Estimates, from a fitted model

For each compound: ML-estimated volume per atom V₀ [Å³]; ML-estimated thermal conductivity [W/(m K)]; ML-estimated Debye temperature θ_D [K]
KCdGeAuS₄ is 24.9 0.64 185
TaWSi is 15.11 13 390
Ce₀.₉₇Pr₀.₀₃ is 33.1 9 135
Mn2H2CSBr7 is 24.5 0.9 148
K₁₂Gd₂Zr₃F₃₀ is 16.70 1.2 311
LiRh₆Ge₆ is 14.90 13 355
SbS7BrF6 is 21.6 0.9 164
KAgCl3 is 26.0 5.0 166
PbPH₄Te₅NO₃ is 19.91 0.9 169
P-3m1 HoMg2Rh2 is 18.76 43 258
Sr3Mo2O9 is 14.13 2.1 347
Sr₂Mg₂FeF₁₂ is 12.74 2.0 407
RbNiBrO is 24.2 2.0 165
DyMoBrO₄ is 17.54 2.7 273
Y₃.₄Eu₀.₆FeGa₁₂ is 18.65 17 331
LiTi₂FeS₆ is 18.06 1.6 336
Y2Sb3P9Se12F24 is 21.2 1.3 172
Ibca BiSbS₄ is 24.1 1.1 197
AsB6Br2Li4O is 14.28 3.1 398
BaY₂HfSe₆ is 27.1 0.9 219
Pd2Te7F6 is 21.7 10 188
VH₉O₅F₄ is 9.26 1.6 328
Cs2Fe2S3O12 is 15.27 2.0 321
gallium monofluoride is 15.95 6.7 269
Ti₂V₀.₉P₀.₁O₅ is 10.74 3.3 628
RbAlZn2S4 is 23.5 1.6 278
Pnma Hf3Ga4V2 is 16.97 4.5 353
AlSi2H2N8O3 is 12.54 5.5 515
Hf₂Nb is 20.9 15 155
Pc RbNb₂SbS₁₀ is 24.6 1.0 209
MgSiP₂O₈ is 11.28 3.8 654
LiTl0.98Pb0.02 is 20.3 49 164